Machine-learning estimates, not calculations

## rutile GeO2 [P42/mnm], C_i interstitial next to a Cr_i interstitial
ML-HSE06 results
remark: shallow levels aren't counted
transition level for +3/+2 relative to the VBM: 1.51 eV

## rutile TiO2, Lu on Ti's site next to a vacancy of Ti
surrogate HSE06 results
binding energy of the -1 complex: 0.2 eV